Machine-learning estimates, not calculations

{"formula": "wurtzite AlN", "sg": "P63mc", "case": "Si on N's site next to Zr on Al's site", "xc": "ML-estimated HSE06", "binding energy (positive if they attract) (Si_N(+3) + Zr_Al(+1) → Si_N–Zr_Al(+4)) [eV]": -0.57}
{"formula": "zinc blende Si0.5Ge0.5", "case": "(V_Ge–Pt_Ge) defect complex, ordered alloy", "xc": "estimated HSE06", "remark": "shallow levels aren't counted", "transition level above valence band (-1/-2) [eV]": 0.65}